Machine-learning estimates, not calculations

| crystal | case | method | remark | result |
|---|---|---|---|---|
| theta-aluminium oxide | defect pair of substitutional Si on the Al site and interstitial vanadium | ML-DFT-HSE06 | shallow levels aren't counted | triple donor level (+3/+2) above E_v 2.82 eV |
| zinc-blende AlAs | complex of Cl at an As site and a Li interstitial | ML-estimated HSE06 | shallow levels aren't counted | transition level above valence band (+3/+1) 0.88 eV |